{"formula": "Al0.54Si0.42Sr0.04OxNy glass (N/(N+O) = 0.23)", "xc": "ML-HSE06", "remark": "a learned potential made the glass", "predicted E_g (with band tails) [eV]": 4.45}
{"formula": "As23Sb18Se59 glass", "xc": "ML-HSE06", "remark": "a learned potential made the glass", "predicted band gap E_g excluding band-tail states [eV]": 1.86}
{"formula": "Ge33S14Se53 glass", "xc": "ML-HSE06", "remark": "a learned potential made the glass", "predicted band gap E_g excluding band-tail states [eV]": 2.32}
{"formula": "Mg0.67Si0.33OxNy glass (N/(N+O) = 0.24)", "xc": "ML-r2SCAN", "remark": "a learned potential made the glass", "predicted E_g (with band tails) [eV]": 3.03}
{"formula": "Si0.55Y0.38Sr0.07O1.74 glass", "xc": "ML-HSE06", "remark": "a learned potential made the glass", "predicted E_g (with band tails) [eV]": 5.70}
{"formula": "S15Se76Si9 glass", "xc": "ML-HSE06", "remark": "a learned potential made the glass", "predicted band gap E_g excluding band-tail states [eV]": 2.43}
{"formula": "Ge24S19Se46Si11 glass", "xc": "ML-HSE06", "remark": "a learned potential made the glass", "predicted band gap E_g excluding band-tail states [eV]": 2.50}
{"formula": "Si0.7Y0.3OxNy glass (N/(N+O) = 0.36)", "xc": "ML-HSE06", "remark": "a learned potential made the glass", "predicted E_g (with band tails) [eV]": 4.50}
{"formula": "Si0.49Mg0.44Sr0.07O1.49 glass", "xc": "ML-r2SCAN", "remark": "a learned potential made the glass", "predicted E_g (with band tails) [eV]": 4.28}
{"formula": "Mg0.5Si0.27Y0.23O1.385 glass", "xc": "ML-HSE06", "remark": "a learned potential made the glass", "predicted E_g (with band tails) [eV]": 5.23}
{"formula": "Si0.52Ta0.33Sc0.15O2.09 glass", "xc": "ML-HSE06", "remark": "a learned potential made the glass", "predicted E_g (with band tails) [eV]": 5.13}
{"formula": "amorphous Sb21Si25Sn54", "xc": "ML-r²SCAN+D3", "remark": "a learned potential made the glass", "predicted band gap E_g excluding band-tail states [eV]": 1.28}
{"formula": "Al0.45Si0.38La0.17OxNy glass (N/(N+O) = 0.16)", "xc": "ML-HSE06", "remark": "a learned potential made the glass", "predicted E_g (with band tails) [eV]": 4.55}
{"formula": "Si0.63Sr0.37O1.63 glass", "xc": "ML-r2SCAN", "remark": "a learned potential made the glass", "predicted E_g (with band tails) [eV]": 4.31}
{"formula": "Si0.55La0.45OxNy glass (N/(N+O) = 0.26)", "xc": "ML-HSE06", "remark": "a learned potential made the glass", "predicted E_g (with band tails) [eV]": 4.37}
{"formula": "Sr0.44Si0.41Al0.1Ti0.05O1.51 glass", "xc": "ML-r2SCAN", "remark": "a learned potential made the glass", "predicted E_g (with band tails) [eV]": 3.85}